Estimates, from a fitted model

For each compound: ML-estimated ΔH_f [eV/atom]; ML-estimated bulk modulus K [GPa]; ML-estimated Debye temperature θ_D [K]; ML-estimated modulus of rigidity [GPa]
Cs2PbBr4 | -1.59, 11.1, 110, 5.9
LaN₄ | -0.36, 69, 340, 30.0
HoHf₆As₉ (space group Cmcm) | -1.11, 114, 290, 64
Ba₇Sb₂O₁₂ | -2.73, 90, 310, 40.2
Y2O2(SO4) | -3.06, 127, 460, 51
Rb4NaNdCl8 | -2.37, 18.0, 180, 8.9
Rb₂Tc₂H₂O₉ | -1.60, 19.8, 220, 10.0
antimony pentafluoride (SbF₅) | -2.26, 14.2, 230, 14.5
TaFe2OF9 | -2.83, 43.5, 310, 25.4
FeNa₂GeS₄ | -0.93, 38.5, 280, 15.5
GdCr₄Ge₈ | -0.23, 112, 400, 75
Rb₂IrBr₆ | -1.15, 14.5, 120, 6.1
In₂CuCl₈ | -1.13, 13.3, 160, 6.8
Eu₂Pb₂O₇ | -2.19, 160, 350, 68
In₀.₁Al₀.₉Ni₃ | -0.39, 172, 440, 74
Sr4Mg3Ge8O23 | -2.56, 99, 460, 53
C0.99B0.01 | -0.02, 425, 2100, 494
Sb₈S₇.₂₉Se₀.₈₁ | -0.27, 30.9, 210, 17.4
Ca3Au2F12 | -2.71, 38.9, 270, 20.8
ordered BeTe₀.₇₅S₀.₂₅ | -0.64, 74, 370, 46.1
LuFe3 | -0.14, 120, 330, 60
AuSF₇ | -1.50, 10.6, 120, 3.85
Sr₅Mg₃ | -0.06, 18.4, 200, 9.3
Zr₂Cu₇ | -0.16, 132, 320, 50
Ni₃Ge₂Sb | -0.30, 133, 330, 55
Al₂BiSBr₇ | -1.11, 14.2, 130, 6.6
Ti₄N | -0.83, 155, 510, 86
Mn₂SbGa | -0.17, 59, 270, 33.3
La₂Ni₂Pt | -0.62, 81, 200, 24.2
TiZnCo₂ | -0.35, 181, 500, 96
Sm₀.₂Gd₀.₈CoO₂.₉₆₈ | -2.62, 190, 490, 96
Gd₆Zr₆Br₉N₁₁ | -1.98, 51, 260, 32.1